# Properties predicted by machine learning for possibly hypothetical materials

[ML-r2SCAN] Zn4Ga4Sn(010) (C2/m): surface energy = 0.54 J/m2
[ML-r2SCAN] ReGa5Bi3Sb9 (P-3), (11-20) surface: surface energy = 0.47 J/m2
[ML-r2SCAN] Ba4Ga(CN2)N3 (P21/c), (100) surface: surface energy = 0.56 J/m2
[ML-r2SCAN] CaCdHf2O6 (R-3), (0001) surface: surface energy = 0.76 J/m2